formula; symmetry; functional; compression modulus [GPa]
Ba2ScPaS6; P21/c; ML-r²SCAN; 64
Ca3Pa2Ti3Hg4O18; C2/c, monoclinic; ML-r²SCAN; 127
La4SiSeS2; P2/m; ML-r2SCAN+rVV10; 74
K2Na2NiP2; R3, rhombohedral; ML-r²SCAN; 25.2